Estimates, from a fitted model

For each compound: ML-estimated θ_D [K]; ML-estimated coefficient of thermal expansion [10⁻⁶/K]; ML-estimated formation enthalpy [eV atom⁻¹]; ML-estimated shear modulus [GPa]; ML-estimated melting temperature [K]
C3 Dy1 Tl3 (P63/mmc) is 220 12.0 0.47 38.8 1092
As2 Ba2 Mn1 O2 Sr2 is 220 15.1 -1.94 30.5 1602
Al2 Ni3 Sc2 is 420 12.4 -0.63 57 1450
Ba1 Co1 Cr1 P2 is 370 11.0 -0.84 52 1618
In2 O1 Pt1 is 230 12.2 -0.96 40.1 1245
Al4 Li1 is 450 20.0 -0.08 28.3 878
Hg2 Lu1 is 180 18.5 -0.46 32.2 1307
YbZr2F is 250 13.2 -1.42 39.6 1555